| Crystal | Method | Result |
|---|---|---|
| RbAu(110)/BaSrTi$_2$O$_6$(110) [perovskite (100)] | ML-r²SCAN+rVV10 with HSE06 band edges | valence band offset ΔE$_v$ (positive if lower in BaSrTi$_2$O$_6$) 2.99 eV |
| BAs(111)B/PtGeSe(010) | ML-r²SCAN+rVV10 with HSE06 band edges | valence band offset ΔE$_v$ (positive if lower in PtGeSe) 0.40 eV |
| CoAsS(010)/BaAgSb(10-10) | ML-r²SCAN+rVV10 with HSE06 band edges | valence band offset ΔE$_v$ (positive if lower in BaAgSb) -1.42 eV |
| RbO(011)/CsS(101) | ML-r²SCAN+rVV10 with HSE06 band edges | valence band offset ΔE$_v$ (positive if lower in CsS) 0.58 eV |